compound	symmetry	method	predicted E$_{g}$ [eV]
lithium strontium cobalt oxide (Li$_{2}$SrCoO$_{4}$)	I$\bar{4}$2m, No. 121	ML-HSE06	2.9
Ba7 F2 H12	P$\bar{6}$, No. 174	ML-HSE06	4.5